Estimates, from a fitted model

For each compound: ML-estimated heat of formation [eV per atom]; ML-estimated incompressibility [GPa]; ML-estimated atomic volume [Å³]; ML-estimated thermal conductivity [W m⁻¹ K⁻¹]
F3 K1 O1 Se1 (#4) | -2.00 15.5 17.13 0.85
F8 Rb1 Re1 | -2.32 15.7 15.25 1.01
P63mc ZnO0.84S0.16 | -1.68 123 13.17 11.3
H4 Mg1 Rb2 (#139) | -0.34 18.6 18.32 2.45
Si1 Ti4 (#194) | -0.42 122 16.25 12.2
C2 TeSe2 | -0.04 18.6 28.2 1.62
Er1 Sc12 | -0.13 55 25.4 11.9
GeS3 | -0.35 13.8 24.6 3.42
F8 O8 V1 | -1.02 9.6 13.68 1.32
Au1 Br4 Cs1 | -0.88 10.7 35.5 0.391
O2 Sm1 | -3.27 167 13.38 4.98
I1 Nb1 | -0.42 36.0 27.3 3.58
Ag2 Be2 Mg2 O13 Si4 | -2.76 129 11.03 2.52
PtAg2GeS4 | -0.34 59 20.8 0.69
Al$_3$Sc$_{0.37}$Zr$_{0.63}$ | -0.52 96 17.38 44.8
Ag1 Cl4 La1 | -2.06 38.3 25.6 0.64